Machine-learning estimates, not calculations

With ML-predicted HSE06 hybrid DFT, we obtain for vanadium (V, which isn't a vacancy) on C's site next to a vacancy of C in C (Fd-3m) (remark: shallow levels aren't counted) a transition level ε(-2/-1) measured from the VBM of 4.19 eV.
Calculations on Lu on B's site next to Si on B's site in h-BN (P63/mmc) with ML-predicted HSE06 hybrid DFT (remark: shallow levels aren't counted) yield a transition level ε(-1/0) measured from the VBM of 3.78 eV.
Calculations on Be on Hf's site next to interstitial N in monoclinic HfO2 (P21/c) with estimated HSE06 hybrid DFT (remark: shallow levels aren't counted) yield a transition level ε(-3/-1) measured down from the CBM of 2.2 eV.
With ML-HSE06 hybrid DFT, we obtain for a nearest-neighbor Co_i–W_Al pair in wurtzite aluminum nitride a complex binding energy (energy released on pairing) for W_Al⁺¹ + Co_i⁺¹ ⇌ (W_Al-Co_i)⁺² of -0.06 eV.
With surrogate HSE06 hybrid DFT, we obtain for a nearest-neighbor Cl_i–C_N pair in wurtzite gallium nitride (P6_3mc, #186) a complex binding energy (energy released on pairing) for neutral pair from neutral constituents of 3 eV.
With surrogate HSE06 hybrid DFT, we obtain for a nearest-neighbor Ta_Zn–N_Se pair in zinc-blende ZnSe (F-43m, #216) a complex binding energy (energy released on pairing) for N_Se⁻¹ + Ta_Zn⁺¹ ⇌ (N_Se-Ta_Zn)⁰ of 0.81 eV.
Calculations on Be migration by the interstitial mechanism in InGaAs2 (P-4m2) (ordered zinc-blende, charge 0) with ML-r2SCAN meta-GGA yield a migration barrier of 0.86 eV.
With ML-estimated HSE06 hybrid DFT, we obtain for a nearest-neighbor K_i–N_O pair in monoclinic zirconia (P2_1/c, #14) a complex binding energy (energy released on pairing) for N_O⁺⁵ + K_i⁺¹ ⇌ (N_O-K_i)⁺⁶ of -0.34 eV.
Calculations on a nearest-neighbor Li_i–C_i pair in 4H-silicon carbide with estimated HSE06 hybrid DFT (remark: shallow levels aren't counted) yield a transition level ε(0/+1) measured down from the CBM of 1.5 eV.
With estimated HSE06 hybrid DFT, we obtain for a nearest-neighbor Zr_Si–Ti_Hf pair in HfSiO4 (hafnium silicate) (I4_1/amd, #141) a complex binding energy (energy released on pairing) for neutral pair from neutral constituents of 0.37 eV.
With ML-predicted HSE06 hybrid DFT, we obtain for a nearest-neighbor Na_i–P_O pair in cubic yttrium oxide (remark: shallow levels aren't counted) a transition level ε(+2/+4) measured down from the CBM of 3.64 eV.
With estimated HSE06 hybrid DFT, we obtain for interstitial Cu next to interstitial Cu in alpha-quartz SiO2 (P3221) (remark: shallow levels aren't counted) a transition level ε(0/+2) measured down from the CBM of 3.67 eV.
With ML-estimated HSE06 hybrid DFT, we obtain for a nearest-neighbor Zr_Ga–Y_Ga pair in zinc-blende gallium arsenide a complex binding energy (energy released on pairing) for Y_Ga⁰ + Zr_Ga⁺¹ ⇌ (Y_Ga-Zr_Ga)⁺¹ of 0.02 eV.
Calculations on interstitial H next to interstitial Mn in β-Ga2O3 (C2/m) with surrogate HSE06 hybrid DFT (remark: shallow levels aren't counted) yield a transition level ε(+3/+4) measured from the VBM of 1.07 eV.
With ML-estimated HSE06 hybrid DFT, we obtain for a nearest-neighbor O_i–V_Al pair in alpha-alumina (R-3c, #167) (remark: shallow levels aren't counted) a transition level ε(+2/+3) measured from the VBM of 0.22 eV.
Calculations on a nearest-neighbor Se_Si–Cd_Si pair in silicon-I with estimated HSE06 hybrid DFT yield a complex binding energy (energy released on pairing) for Cd_Si⁻¹ + Se_Si⁺² ⇌ (Cd_Si-Se_Si)⁺¹ of 1.94 eV.
Calculations on a nearest-neighbor Ti_Ga–Li_In pair in InGaZnO4 (IGZO) (P2/m, #10) (atomically ordered alloy) with ML-HSE06 hybrid DFT yield a complex binding energy (energy released on pairing) for Li_In⁰ + Ti_Ga⁺¹ ⇌ (Li_In-Ti_Ga)⁺¹ of 0.19 eV.
Calculations on a nearest-neighbor Si_Hf–Lu_Hf pair in ordered Hf0.5Zr0.5O2 (Pc, #7) (atomically ordered alloy) with ML-predicted HSE06 hybrid DFT yield a complex binding energy (energy released on pairing) for Lu_Hf⁻¹ + Si_Hf⁺¹ ⇌ (Lu_Hf-Si_Hf)⁰ of 0.34 eV.
With ML-HSE06 hybrid DFT, we obtain for the vanadium interstitial next to P on a lattice site in diamond-cubic germanium (remark: shallow levels aren't counted) a transition level ε(0/+1) measured from the VBM of 0.55 eV.
Calculations on a nearest-neighbor Li_i–P_Ge pair in zinc-blende Si0.5Ge0.5 (F-43m, #216) (atomically ordered alloy) with estimated HSE06 hybrid DFT yield a complex binding energy (energy released on pairing) for P_Ge⁺¹ + Li_i⁺¹ ⇌ (P_Ge-Li_i)⁺² of -0.43 eV.
With surrogate HSE06 hybrid DFT, we obtain for a nearest-neighbor Ta_Ga–Si_Ga pair in zinc-blende gallium phosphide (F-43m, #216) a complex binding energy (energy released on pairing) for Fermi level in the middle of the gap of -0.06 eV.